Rough figures, taken from calculations and perturbed at random.

Approximate r2SCAN upper bound on the 3D migration barrier for the tantalum–vacancy pair moving on the zirconium sublattice in monoclinic zirconium(IV) oxide (charge state -3): about 3.95 eV.
In the approximate r2SCAN description of Si migration by the interstitial mechanism in AlN (P63mc, wurtzite, charge 0), the upper bound on the 3D migration barrier is 1.91 eV.
With the approximate r2SCAN functional, the upper bound on the 3D migration barrier for the phosphorus–vacancy pair moving on the silicon sublattice in C54 titanium disilicide works out to 0.68 eV.
The approximate r2SCAN number for the upper bound on the 3D migration barrier of the germanium–vacancy pair moving on the nickel sublattice in orthorhombic nickel monosilicide is 3.16 eV.
Modelling Ar migration by the interstitial mechanism in InGaAs2 (P-4m2, ordered zinc-blende, charge 0) (remark: In r2SCAN, at the highest saddle, a mostly filled level lies 0.19 eV above the host's conduction edge, so with that method's gap the defect may not hold this charge there) with approximate r2SCAN, one finds that the upper bound on the 3D migration barrier is 0.81 eV.
Approximate r2SCAN | interstitial phosphorus diffusion in orthorhombic disilicon dinitride oxide (charge state +1) | upper bound on the migration barrier in the (1 0 0) plane | 2.99 eV
At the approximate r2SCAN level, the upper bound on the 3D migration barrier for the scandium–vacancy pair moving on the gallium sublattice in wurtzite gallium mononitride (charge state -3) is 2.6 eV.
For Zn migration by the interstitial mechanism in HfZrO4 (Pc, ordered ferroelectric, charge +2), the upper bound on the 3D migration barrier at the approximate r2SCAN level of theory is 3.02 eV.
We consider interstitial lanthanum diffusion in ordered ferroelectric Hf0.5Zr0.5O2 (charge state +3) (remark: r2SCAN's barrier changed by -0.43 eV from the smaller supercell to the larger, so it may not be converged in the cell's size; In r2SCAN a form with the displaced host atom further from the guest, or the host further rearranged, lies up to 0.4 eV below the lowest compact form; The r2SCAN search in 96 sites also met a path whose top is at only about 2.9 eV; The lowest form's or the saddle's largest moves, in the smaller cell and then in HSE06, add up to over 0.8 Å, so HSE06's value is less sure), for which the approximate r2SCAN upper bound on the migration barrier in the (0 1 0) plane is about 3.7 eV.
The value we adopt for the approximate r2SCAN upper bound on the 3D migration barrier of the sulfur–vacancy pair moving on the oxygen sublattice in rhombohedral lithium metatantalate (charge state +2) (remark: The lowest form's or the saddle's largest moves, in the smaller cell and then in HSE06, add up to over 0.8 Å, so HSE06's value is less sure) is 2.1 eV.
Going by approximate r2SCAN, the upper bound on the 3D migration barrier for interstitial titanium diffusion in monoclinic zirconium(IV) oxide (charge state +2) (remark: If the spin changes on the way, to 2 unpaired electrons, the barrier in HSE06 could be as low as 2.35 eV) should be about 2.4 eV.
The short answer is that the approximate r2SCAN upper bound on the migration barrier in the (2 0 1) plane for S migration by the interstitial mechanism in Al2O3 (C2/m, θ-phase, charge -2) is 4.65 eV.
Approximate r2SCAN predicts the upper bound on the 3D migration barrier for interstitial bromine diffusion in zircon-type hafnium(IV) silicate (charge state +1) to be about 0.92 eV.
